| compound | space group | method | result |
|---|---|---|---|
| Li4LaAlGa5Ir2 | No. 25 | ML-r2SCAN | plasma frequency 4.27 eV |
| MgCrZn4 | P6/mmm | ML-r2SCAN | plasma frequency 4.51 eV |
| Sr5In4GaIrPt4 | No. 123 | ML-r2SCAN | plasma frequency 3.39 eV |
| CoNi14As | No. 38 | ML-r2SCAN | plasma frequency 3.87 eV |
| Ga2AuSb | No. 38 | ML-r²SCAN+rVV10 | plasma frequency 6.68 eV |
| V2TcRu | Fm-3m | an ML model of the bands' velocities (r²SCAN, with PBEsol's spin-orbit correction) | plasma energy in r2SCAN 4.91 eV |
| TiCo6Ga | No. 123 | ML-r2SCAN | plasma frequency 4.04 eV |
| Ca6Al3Zn9Re5Au3 | No. 5 | ML-r2SCAN | plasma frequency 2.33 eV |
| Y3Rh2Ir | No. 65 | ML-r2SCAN | plasma frequency 4.15 eV |
| Mg3Al2Cu | No. 123 | ML-r2SCAN | plasma frequency 8.16 eV |
| Gd2Y6Al6Ni6Sn3 | No. 146 | ML-r2SCAN | plasma frequency 1.94 eV |
| Na2Nb3SSe6 | No. 164 | ML-r2SCAN | plasma frequency 1.96 eV |
| ScTaRhCo | No. 216 | ML-r2SCAN | plasma frequency 3.60 eV |
| GdOSn2 | No. 129 | ML-r2SCAN | plasma frequency 4.91 eV |
| CaHf4N5 | No. 12 | ML-r2SCAN | plasma frequency 5.41 eV |
| CuPSe | No. 55 | ML-r2SCAN | plasma frequency 1.76 eV |
| CdNiAl | No. 62 | ML-PBEsol, from the Fermi surface | mean plasma frequency 5.25 eV |
| La2Ni4CuTa3 | No. 115 | ML-r2SCAN | plasma frequency 3.09 eV |
| Cr2Mn2Ir3Pt | No. 2 | ML-r2SCAN | plasma frequency 2.98 eV |
| NiZr2Se4 | No. 8 | ML-r²SCAN+rVV10 | plasma frequency 0.33 eV |
| Ca2Ir3PdAs4 | No. 115 | ML-r2SCAN | plasma frequency 3.79 eV |
| Y6Pd5 | No. 71 | ML-r2SCAN | plasma frequency 3.73 eV |
| CuAu6Zn2 | No. 12 | ML-r2SCAN | plasma frequency 7.63 eV |
| BaFe2Cu2Si2Rh5N | No. 2 | ML-r2SCAN | plasma frequency 2.22 eV |